Approximate values: calculated results with some random noise added.

Our approximate r2SCAN meta-GGA estimate of the ΔE_seg (bulk Si → interface) for interstitial Cu at the Si0.5Ge0.5/Si(001) interface (areal density 0.84 × 10¹⁴ cm⁻²) (remark: another sort of site lies lower; the alloy is an ordered stand-in) is 0.0 eV.
For a system consisting of iron substituted for aluminum or gallium at the interface between Al0.5Ga0.5As and the GaAs(001) substrate (areal density 1.56 × 10¹⁴ cm⁻²), the approximate HSE06 hybrid DFT interfacial segregation energy relative to bulk Al0.5Ga0.5As is about -0.01 eV.
At the approximate r2SCAN meta-GGA level, the interfacial segregation energy relative to bulk GaAs for the AlAs/GaAs(001) heterostructure with an interfacial As atom replaced by C (areal density 1.56 × 10¹⁴ cm⁻²) is about -0.44 eV.
Using approximate r2SCAN meta-GGA, we find that the ΔE_seg (bulk Si → interface) for the Si0.75Ge0.25/Si(001) heterojunction with Be on an interfacial Ge or Si site (areal density 1.69 × 10¹⁴ cm⁻²) (remark: the alloy is an ordered stand-in) is -0.29 eV.
Within the approximate r2SCAN meta-GGA approximation, the ΔE_seg (bulk Si → interface) for the Si0.5Ge0.5/Si(110) heterojunction with Pb on an interfacial Ge or Si site (areal density 1.19 × 10¹⁴ cm⁻²) (remark: the alloy is an ordered stand-in) takes the value 0.04 eV.
With approximate r2SCAN meta-GGA, the interfacial segregation energy relative to bulk InP for Sc in place of Ga or In at the interface of In0.5Ga0.5As on InP(001) (1.43×10¹⁴ per cm²) is about 0.01 eV.
The short answer is that the approximate r2SCAN meta-GGA ΔE_seg (bulk Si → interface) for the Si0.5Ge0.5/Si(111) heterojunction with Be on an interfacial Ge or Si site (areal density 0.65 × 10¹⁴ cm⁻²) (remark: the alloy is an ordered stand-in) is about -0.5 eV.
System: the Al0.5Ga0.5As/GaAs(001) heterostructure with an interfacial As atom replaced by O (areal density 1.56 × 10¹⁴ cm⁻²); functional: approximate HSE06 hybrid DFT; interfacial segregation energy relative to bulk GaAs: about -1.00 eV.
Using approximate HSE06 hybrid DFT, we find that the ΔE_seg (bulk Si → interface) for interstitial Cu at the Si0.5Ge0.5/Si(111) interface (areal density 1.95 × 10¹⁴ cm⁻²) (remark: another sort of site lies lower; the alloy is an ordered stand-in) is about -0.02 eV.
The approximate r2SCAN meta-GGA ΔE_seg (bulk Si → interface) for Ge on (110) Si with Pb substitution for either Ge or Si at the interface (areal density 0.8 × 10¹⁴ cm⁻²) is about 0.01 eV.
Applied to B substituting for Ge at the interface between GaAs and the Ge(001) substrate (areal density 1.55 × 10¹⁴ cm⁻²), approximate r2SCAN meta-GGA gives the ΔE_seg (bulk Ge → interface) as about 0.0 eV.
Question: For the Si0.5Ge0.5/Si(110) heterojunction with N on an interfacial Ge or Si site (areal density 1.19 × 10¹⁴ cm⁻²) (remark: another sort of site lies lower; the alloy is an ordered stand-in), what is the ΔE_seg (bulk Si → interface) in approximate r2SCAN meta-GGA? Answer: -0.07 eV.
What does approximate r2SCAN meta-GGA give for the ΔE_seg (bulk Si → interface) of Ge on (001) Si with Pb substitution for either Ge or Si at the interface (areal density 0.84 × 10¹⁴ cm⁻²)? -0.03 eV.
For interstitial Cu at the AlAs/GaAs(001) interface (areal density 1.56 × 10¹⁴ cm⁻²), the approximate HSE06 hybrid DFT interfacial segregation energy relative to bulk AlAs is 0.0 eV.
